Estimates from a network trained on simulations for possibly hypothetical materials (not calculations):

[ML-HSE] F6GaHfIn (P3m1): optical dielectric constant = 2.9
[ML-r²SCAN+rVV10] As4CaCdGe2 (I-4) (remark: without LO-TO splitting): highest phonon wavenumber at q = 0 (without LO–TO splitting) = 277 cm-1
[ML-r²SCAN with HSE06 band edges] Mg2N3V (Cmc21), Li_Mg (remark: further charges may be stable): (-1/0) thermodynamic transition level above the valence band edge = 0.5 eV
[ML-r²SCAN] (010)-oriented OTi3 surface (P21/m): work function Φ = 3.8 eV
[ML-r²SCAN+rVV10] a-Ga0.46Al0.21Zn0.18Si0.15O1.485 (remark: a learned potential made the glass): E_form = -2.4 eV atom⁻¹
[ML-r²SCAN] LiCuZn4Al2O8 (Pm), (210) surface: surface formation energy = 1.1 J/m2
[ML-r²SCAN+rVV10] defect chalcopyrite ZnIn2Se4 (001)/monoclinic La2Si2O7 (001) (remark: this method failed a lab check): work of separation per unit area = 0.8 J/m2
[ML-RPBE] (10-10)-oriented Ag2Ni3Sn4 surface (P3m1): O adsorption energy (RPBE) = 1.0 eV
[ML-HSE06 on a learned potential's paths] NaO8Ta3 (C2/c), migration of the Na vacancy, ion charge: 1, path: the easiest: diffusion energy barrier = 1.5 eV
[ML-r²SCAN+rVV10 with HSE06 band edges] chalcopyrite AgAlTe2 (101) covered by orthorhombic YCuS2 (100): hole barrier from YCuS2 into AgAlTe2 = -0.8 eV
[ML-r²SCAN] Ba2Sc4Ga2Si2Ge (P-3): bulk elastic modulus = 50 GPa
[an ML model of a dielectric-dependent hybrid + spin-orbit coupling] interface of β-AlxIn1−xGaO3 (x = 0.75) with β-Al0.5In0.25Ga1.25O3 on a (010) β-Al0.5Ga1.5O3 substrate (remark: this method failed a lab check): hole barrier from β-Al0.75In0.25GaO3 into β-Al0.5In0.25Ga1.25O3 = -0.1 eV
[ML-r²SCAN] Ni3Ge/InAs (001) contact: specific interfacial energy = 1.0 J/m2
[ML-HSE] (100)-oriented C26H30N12O8 surface (P-1), from the bulk band edges: valence band maximum below the vacuum level = 6.2 eV
[ML-r²SCAN+rVV10] a-Ta0.69Nb0.18Ti0.13O2.435 (remark: a learned potential made the glass): E_form = -3.0 eV atom⁻¹
[ML-HSE06 + spin-orbit coupling] interface of In0.75Al0.0625Ga0.1875P with MgS1−xTex (x = 0.125) on a (001) GaAs0.4375P0.5625 substrate (remark: this method failed a lab check): electron barrier from In0.75Al0.0625Ga0.1875P into MgS0.875Te0.125 = 0.4 eV
[ML-r²SCAN+rVV10] Ag (111)/AlN (11−20) (remark: this method failed a lab check): interface separation energy = 1.2 J/m2
[ML-r²SCAN, without spin-orbit coupling, over all directions] ordered Sr0.25Ca0.75Lu2O4 (Pm): CBM effective mass = 0.6 m_e
[an ML model of the study of a defect (r²SCAN, against HSE06's band edges)] CaTa4O11 (P6322), interstitial H (remark: further charges may be stable): mid-gap defect formation energy in the most favourable chemical-potential limit = 0.2 eV
[ML-r²SCAN+U] (13-2)-oriented Ga2InMoO6 surface (C2/c), from the bulk band edges: valence band maximum below the vacuum level = 6.0 eV
[ML-r²SCAN] CuZn3Hf4N8 (Cm): bulk elastic modulus = 187 GPa
[ML-r²SCAN] Ir15Li2PtSrV3 (Cmcm), (Li_Sr + Sr_Li) defect complex, charge: 0: antisite pair formation energy (nearby sites) = 1.4 eV
[an ML model of the study of adsorption in HSE06+D4 (starting from r²SCAN's structures)] KCa4Co8GaGe7 (I4mm), (114) surface: HSE06-D4 E_ad of O = -1.1 eV
[ML-r²SCAN] La2O2Te (P-3m1): optical dielectric constant = 5.9